Rough figures, taken from calculations and perturbed at random.

For diffusion of interstitial vanadium in rutile SnO2 (charge state +3, unpaired electrons: 2), the migration energy barrier along the [0 0 1] direction at the approximate DFT (r2SCAN) level of theory is 1.0 eV.
The short answer is that the approximate hybrid DFT (HSE06) 3D migration barrier for diffusion of interstitial Br in ordered zinc-blende SiGe (charge state -1) is about 1.27 eV.
The approximate hybrid DFT (HSE06) prediction for the migration energy barrier along the [0 1 0] direction of diffusion of interstitial Mg in ordered crystalline InGaZnO4 (charge state +2) is 0.6 eV.
We report the approximate DFT (r2SCAN) (0 0 1) in-plane migration barrier for diffusion of interstitial Pd in bulk 2H-MoS2 (charge state 0) as about 0.8 eV.
Based on approximate hybrid DFT (HSE06), the 3D migration barrier for diffusion of interstitial Co in zinc-blende GaP (charge state 0, unpaired electrons: 1) (remark: The search reached its limit of time before it had tried every likely hop, so a lower path is likelier than usual) is estimated at about 0.8 eV.
We consider diffusion of interstitial Ca in rhombohedral LaAlO3 (charge state +2), for which the approximate DFT (r2SCAN) migration energy barrier along the [1 2 -1] direction is about 1.18 eV.
Note that the approximate hybrid DFT (HSE06) (0 0 1) in-plane migration barrier for Fe migration by the interstitial mechanism in BeO (P63mc, wurtzite, charge 0, unpaired electrons: 2) is about 0.92 eV.
What does approximate hybrid DFT (HSE06) give for the 3D migration barrier of Fe migration by the interstitial mechanism in C (Fd-3m, diamond-cubic, charge 0, unpaired electrons: 2)? 0.84 eV.
For Mg migration by the vacancy mechanism in HfO2 (Pca21, polar orthorhombic, on Hf's site, paired with a vacancy of Hf, charge -6) (remark: The guest and the vacancy have formal charges of one sign, so they may repel, and be kept together only by the definition), we find the approximate DFT (r2SCAN) migration energy barrier along the [0 0 1] direction to be about 2.14 eV.
Using approximate DFT (r2SCAN), we find that the (1 0 0) in-plane migration barrier for Au migration by the interstitial mechanism in ZrO2 (P21/c, monoclinic, charge +3) is about 3.25 eV.
